Estimates, from a fitted model

For each compound: ML-estimated thermal conductivity k [W/(m K)]; ML-estimated volume per atom [Å³]; ML-estimated modulus of compression [GPa]; ML-estimated θ_D [kelvin]; ML-estimated coefficient of linear thermal expansion [10⁻⁶/K]
PdNiSb is 24.6 15.6 141 262 14.5
HfSnTe4 is 0.98 31 28.1 164 12.7
Ce0.7La0.3Te1.95 is 7.0 31 57 200 15.4
BaBiFSe3Sr (P4/nmm) is 0.67 28 40.4 202 18.4
Cd2In2O5 is 7.4 13.8 142 329 8.3
Nd1.4La0.6O3 is 2.06 16.0 129 355 12.9
Sr2CoO2Cd1.9Sn0.1Se2 is 1.59 19.6 64 220 14.6
Fe3In3NiS16Sr6 is 1.39 23 53 267 12.0
NiPTm is 14.3 16.2 125 343 11.5
FNiS3SbSr is 1.01 21 41.2 256 15.3
Rb2MgBr4 is 0.81 34 17.2 158 34.3
NiSi3Ti5 is 9.8 14.8 152 570 10.5
Be3P3Pr is 6.1 15.8 90 501 9.8
Cs3Sb2I6Cl3 is 0.276 42 13.3 121 35.3
RuSbTm is 11.7 21 121 267 10.5
BaClO3V is 1.99 17.3 55 295 13.8